# Predictions of a model fitted to DFT for possibly hypothetical materials (not simulated directly)

When SrScPdAg (#99) is calculated with ML-r2SCAN (remark: probably metallic, and in good metals electrons carry most of the heat), the minimum lattice thermal conductivity is 0.517 W/(m K).

We ran ML-r²SCAN shifted to the HSE06 gap on SrTiAl$_{2}$O$_{6}$ (#164) and found that its onset of direct absorption at 10 per μm is 5.25 eV.

When a-Al$_{36.8}$Lu$_{3.2}$O$_{60}$ is calculated with ML-r²SCAN+rVV10 (remark: a learned potential made the glass), the mean bond length is 1.858 Å.

When Rh2ZnP (P21/m) is calculated with ML-r2SCAN, the bulk over shear modulus is 2.86.

When Na4Cu3PrS12 (I4/mmm, #139) is calculated with ML-r²SCAN+U, the vibrational free energy (200 K) is 13.7 meV/atom.

We ran ML-r²SCAN+rVV10 on the Zr(10$\bar{1}$0)/In(110) interface and found that its shortest distance across is 2.96 Å.

When KPbIO$_{6}$ (#182) is calculated with ML-r2SCAN, the largest shear d is 1.37 pC/N.

We ran ML-r²SCAN+rVV10 on C14H12Cl3N5Os (C2/c) and found that its hole density of states mass is 10.5 m_e.